Within ML-r2SCAN+rVV10, orthorhombic Ti5SiBi2 [Pbam, #55] is found to have an energy of formation of -0.4 eV per atom.
Nb3Co3Ir2 [Pmmm] was studied in ML-GGA-PBEsol, where its bulk modulus equals 271 GPa.
The magnesium–uranium anti-site defect pair in orthorhombic Mg3UN4 [Pmn2_1, #31] (charge: 0) was studied in ML-r²SCAN, where its energy to exchange two nearby atoms equals 3.4 eV.
Within ML-r²SCAN, amorphous Hf43P38Sc19 oxide (remark: a learned potential made the glass) is found to have a static dielectric constant of 11.
the tetragonal Sr4P2O (001)/tetragonal Ba3SiO5 (001) heterojunction was studied in ML-r2SCAN+rVV10 with HSE06 band edges, where its valence offset (film less substrate) equals 1.4 eV.
monolayer PtS2 on TiC(100) was studied in ML-r2SCAN+rVV10, where its unrelaxed work of separation equals 0.7 J/m².
orthorhombic BiSbCl8 [Fmmm, #69] was studied in ML-r²SCAN, where its energy of formation equals -1.0 eV per atom.
Within ML-HSE, rhombohedral sodium orthotellurate [R-3, #148] is found to have a predicted band gap of 3.8 eV.